Machine-learning estimates for real and hypothetical materials (not first-principles results).

## RuCuAl2 [P4/mmm]
ML-r2SCAN meta-GGA results
bulk elastic modulus: 177 GPa

## MgSc2O4 [Imma], neutral vacancy on the oxygen sublattice, oxygen chemical potential at its upper limit
ML-r2SCAN+U results
E_f: 7.15 eV

## Ca (111)/Sc2O3 (110) interface
ML-r2SCAN+rVV10 with HSE06 band edges results
electron Schottky barrier: 1.06 eV

## Pb3O2F2 [Pnma]
ML-r2SCAN+rVV10 results
electron effective mass m*: 0.65 mₑ

## Ag2BiAcF8 [I212121]
ML-r2SCAN meta-GGA results
mh*: 15.5 mₑ

## Ni3RhPtZn3 [P4mm]
ML-DFT-LDA results
estimated bandgap: 0.00 eV

## Ba2Cu7(AsO4)6 [P-1]
ML-r2SCAN meta-GGA results
bulk elastic modulus: 73 GPa

## two-layer LiSbO2
ML-r2SCAN+rVV10 results
remark: this method failed a lab check
separation energy per unit area: 0.275 J m⁻²

## PbO [Aem2], neutral vacancy on the oxygen sublattice, oxygen chemical potential at its upper limit
ML-r2SCAN meta-GGA results
E_f: 3.50 eV

## YSn3 on β-Ga2O3(100)
ML-r2SCAN with HSE06 band edges results
remark: this method failed a lab check
electron Schottky barrier: 0.28 eV

## Os2RuC3 [Cmmm]
ML-r2SCAN meta-GGA results
shear modulus G: 220 GPa

## Pd4Au4In [I4/mmm]
ML-r2SCAN meta-GGA results
estimated bandgap: 0.00 eV

## TlTeSbO6 [Ima2]
ML-r2SCAN meta-GGA results
mh*: 3.02 mₑ

## ZrRh3(110) [I4/mmm]
ML-r2SCAN meta-GGA results
electron work function: 4.20 eV

## monolayer WSSe (Se side down) on HfN(100)
ML-r2SCAN+rVV10 with HSE06 band edges results
remark: this method failed a lab check
electron Schottky barrier: 0.36 eV

## Hf3Ge2SiO12 [Cm], temperature: 300
ML-r2SCAN meta-GGA results
lattice contribution to the thermal conductivity at 300 K (directional average, single isotope per element, r2SCAN + BTE): 7.8 W m-1 K-1

## amorphous Si45Mg30Al25 oxide
ML-r2SCAN with HSE06's shift results
remark: a learned potential made the glass; this method failed a lab check
estimated Tauc gap: 5.98 eV

## Sn(100) on Nb2C(01−12) (anti-CdI2 structure)
ML-r2SCAN+rVV10 results
remark: this method failed a lab check
interface separation energy: 2.75 J m⁻²

## Fe (100)/1L-MoSSe (S side down) contact
ML-r2SCAN+rVV10 with HSE06 band edges results
remark: this method failed a lab check
electron Schottky barrier: 0.54 eV

## melt-quenched amorphous germanium-tellurium-selenium (8 at.% Ge, 62 at.% Te and 30 at.% Se)
ML-r2SCAN+rVV10 results
remark: a learned potential made the glass
elastic modulus: 17.6 GPa

## Ba2V2O7 [C2/m], Ba vacancy, in the growth that favours it most
ML-r2SCAN with HSE06 band edges results
remark: further charges may be stable
E_form (EF at midgap): 2.12 eV

## interface of InGaAs (In content 87.5%) with In0.6875Al0.3125As0.75Sb0.25, (001) orientation, at the in-plane lattice constant of InP
ML-HSE06+SOC results
remark: this method failed a lab check
CBO (In0.6875Al0.3125As0.75Sb0.25 − In0.875Ga0.125As): 0.49 eV

## Ta4SbO7Cl3 [Cm]
ML-r2SCAN+D4 results
shear modulus G: 40.3 GPa

## CuInTeS [R3m]
ML-r2SCAN+rVV10 results
bare plasma frequency ωpl: 1.04 eV

## C6H16N6O10Zn [C2/c]
ML-r2SCAN+rVV10 results
mh*: 12.2 mₑ

## NaCaAlF6 [Pnma]
ML-r2SCAN meta-GGA results
mh*: 17.4 mₑ

## ordered MgSe0.5S0.5 [I-42d]
ML-r2SCAN meta-GGA results
total (electronic + ionic) dielectric constant: 6.51

## copper containing dissolved fluorine at 650 kelvin
ML-r2SCAN meta-GGA results
GB segregation free energy: -0.93 eV

## Cs5SnP3 [P21/c], interstitial Cs, in the growth that favours it most
ML-r2SCAN with HSE06 band edges results
remark: further charges may be stable
E_form (EF at midgap): 0.97 eV

## SrZrFeSi2 [I4/mmm]
ML-r2SCAN meta-GGA results
bare plasma frequency ωpl: 1.73 eV

## melt-quenched amorphous Hf-Ta-Ti-O (cation ratio Hf:Ta:Ti = 71:24:5)
ML-r2SCAN+rVV10 results
remark: a learned potential made the glass
energy of formation: -3.53 eV atom⁻¹

## ZnPtSn(0001) [P63/mmc]
ML-RPBE results
ΔE_S (RPBE): -0.18 eV